Machine-learning estimates, not calculations

- rhombohedral LaAlO3, nearest-neighbour pair of the Ba_Al substitutional defect and one Cu atom in an interstitial position: surrogate HSE06 (remark: shallow levels aren't counted) 0/-2 level relative to the VBM 5.05 eV
- hafnon, HfSiO4, Y replacing a Hf atom beside P at an O site: ML-estimated HSE06 (remark: shallow levels aren't counted) ε(0/-1) − E_V 3.16 eV
- InGaZnO4 [P2/m], single Te atom replacing O paired with Sc occupying one Ga site at nearest-neighbour distance, an ordered alloy: ML-HSE06 (remark: shallow levels aren't counted) transition level above valence band (+2/0) 1.25 eV
- low quartz (SiO2), nearest-neighbor pair of selenium on the oxygen site and boron in place of one silicon atom: ML-HSE06 complex binding energy with E_F at the valence band's top 3.87 eV
- rutile SnO2, P_O-Ta_Sn complex: ML-HSE06 binding energy for E_F pinned at mid-gap -0.28 eV
- wurtzite GaN, S_N-Ta_Ga pair: surrogate HSE06 fixed-charge binding energy for S_N(+1) + Ta_Ga(+2) → S_N–Ta_Ga(+3) -1.27 eV
- rock-salt MgO, nearest-neighbour pair of Al occupying one Mg site and Be occupying one Mg site: ML-HSE06 pair binding energy (Al_Mg(+1) + Be_Mg(0) → Al_Mg–Be_Mg(+1)) 0.16 eV
- A-La2O3, first-neighbour pair formed by Hf substituting for La and one Be atom in place of a host La atom: estimated HSE06 (remark: shallow levels aren't counted) E(+2/0) − E_VBM 1.01 eV
- Si-I, Ba_Si-N_Si complex: estimated HSE06 (remark: shallow levels aren't counted) energy of the +1/0 transition above the valence band top 0.46 eV
- θ-Al2O3, substitutional Lu on the Al sublattice diffusing with a Al vacancy in charge state -3: surrogate HSE06 migration barrier 2.73 eV
- zinc-blende GaAs, O_As substitutional defect next to substitutional Se on the As site: estimated HSE06 reaction energy gain for O_As(-1) + Se_As(+1) → O_As–Se_As(0) 0.71 eV
- SiC, Co atom at an interstitial site [0], 3C: surrogate r2SCAN hopping barrier for long-range diffusion 1.77 eV
- wurtzite AlN, Cl_N-H_i pair: ML-HSE06 complex binding energy for total charge -1 0.52 eV
- CaF2 [Fm-3m], complex of W occupying one Ca site and Zn at a site normally held by Ca at nearest-neighbour separation: surrogate HSE06 (remark: shallow levels aren't counted) energy of the +2/+1 transition above the valence band top 5.28 eV
- TiO2 [P42/mnm], vacancy-mediated Ca diffusion, rutile, on Ti's site, paired with a vacancy of Ti, charge -6: surrogate HSE06 long-range migration barrier 1.96 eV
- wurtzite BeO, nearest-neighbor pair of Li substituting for Be and a Ba atom occupying a Be site: ML-predicted HSE06 (remark: shallow levels aren't counted) position of the 0/-1 level above the VBM 2.22 eV
- SiGe, ordered as zinc blende (the real alloy is random), interstitial Bi atoms in the +1 charge state: surrogate HSE06 energy barrier for diffusion (excluding formation) 1.38 eV
- zinc-blende ZnSe [F-43m], Ti_Zn-O_i pair: estimated HSE06 pair binding energy at total charge 0 0.34 eV
- alpha-quartz GeO2 [P3121], Zr on Ge's site next to interstitial H: ML-estimated HSE06 (remark: shallow levels aren't counted) transition level for +1/-1 relative to the VBM 4.55 eV
- HfZrO4 [Pc], Si_Hf substitution paired with an extra, interstitial O atom, an ordered alloy: surrogate HSE06 (remark: shallow levels aren't counted) ε(-2/-3) − E_V 5.53 eV
- β-Si3N4, nearest-neighbor pair of interstitial hydrogen and a zirconium atom occupying a silicon site: ML-estimated HSE06 (remark: shallow levels aren't counted) ε(-1/-2) measured down from the conduction band edge 0.62 eV
- monoclinic ZrO2 [P21/c], single Zr vacancy adjacent to a single Al atom replacing Zr: surrogate HSE06 charge-conserving binding energy for Al_Zr(0) + v_Zr(0) → Al_Zr–v_Zr(0) 1.09 eV
- wurtzite ZnO, As_int in the +5 charge state: ML-r2SCAN migration barrier 1.97 eV
- tetragonal SrTiO3 [I4/mcm], substitutional Lu on the Sr sublattice next to an extra, interstitial Cl atom: ML-predicted HSE06 (remark: shallow levels aren't counted) CBM-referenced depth of ε(+2/+1) 1.75 eV